Surrogate-model predictions

TiSi(110)/NdZn(100) interface | ML-r2SCAN+rVV10 | work of separation (WoS): 2.57 J/m²
tetragonal MoO2(001)/BaNb7O9(001) interface | ML-r2SCAN+rVV10 | work of separation (WoS): 1.49 J/m²
PtAs2(100)/ZnGa2O4(100) interface | ML-r2SCAN+rVV10 | work of separation (WoS): 1.65 J/m²
P4/nmm InBi(102) on P2/c YTaO4(001) | ML-r2SCAN+rVV10 (remark: this method failed a lab check: work of separation) | work of separation (WoS): 0.47 J/m²